Estimates for ideal, clean interfaces

ML-r2SCAN+rVV10 predicts that the orthorhombic RuB2 (001)/trigonal CaMg2Sb2 (10-11) interface (remark: this method failed a lab check: work of separation) has a work of separation (WoS) of 2 J m-2.

ML-r2SCAN+rVV10 predicts that the β-PbF2 (110)/hexagonal MoSe2 (0001) interface has a work of separation (WoS) of 0.28 J m-2.

ML-r2SCAN+rVV10 predicts that the cubic MgAu (110)/orthorhombic InI (010) interface (remark: this method failed a lab check: work of separation) has a work of separation (WoS) of 0.75 J m-2.

ML-r2SCAN+rVV10 predicts that the α-Th (100)/tetragonal Ta2Se (001) interface has a work of separation (WoS) of 1.4 J m-2.

ML-r2SCAN+rVV10 gives the L10 NbIr (101)/hexagonal AuSn (10-10) interface a work of separation (WoS) of 2.55 J m-2.

ML-r2SCAN+rVV10 gives the trigonal La2O3 (0001)/trigonal Nd2O2S (0001) interface a work of separation (WoS) of 2.08 J m-2.

ML-r2SCAN+rVV10 predicts that I41/amd YSi2(103) on I4/mmm TiAl3(101) has a work of separation (WoS) of 2.69 J m-2.

ML-r2SCAN+rVV10 predicts that the monoclinic Ta6S (100)/trigonal MgBe2N2 (0001) interface (remark: this method failed a lab check: work of separation) has a work of separation (WoS) of 1.92 J m-2.

ML-r2SCAN+rVV10 predicts that the trigonal CaMg2N2 (0001)/tetragonal HfO2 (101) interface has a work of separation (WoS) of 1.84 J m-2.

ML-r2SCAN+rVV10 predicts that the rhombohedral LiPb (01-12)/trigonal Ti6O (0001) interface has a work of separation (WoS) of 2.26 J m-2.

ML-r2SCAN+rVV10 predicts that the cubic Ta3Al2C (110)/antifluorite Na2Te (110) interface (remark: this method failed a lab check: work of separation) has a work of separation (WoS) of 1.03 J m-2.

ML-r2SCAN+rVV10 gives the bcc Ra (110)/hexagonal Ho (0001) interface a work of separation (WoS) of 1.23 J m-2.

ML-r2SCAN+rVV10 gives Immm V3B4(001) on R-3m CuRhO2(10-14) (remark: this method failed a lab check: work of separation) a work of separation (WoS) of 4.52 J m-2.

ML-r2SCAN+rVV10 gives the CrB-type NiB (010)/trigonal BaSb2O6 (11-20) interface (remark: this method failed a lab check: work of separation) a work of separation (WoS) of 1.1 J m-2.

ML-r2SCAN+rVV10 gives the rock-salt TbAs (100)/cubic RbI (110) interface (remark: this method failed a lab check: work of separation) a work of separation (WoS) of 0.33 J m-2.

ML-r2SCAN+rVV10 predicts that I-42m Cu2CdSnTe4(001) on Pm-3m SrTiO3(100) has a work of separation (WoS) of 0.58 J m-2.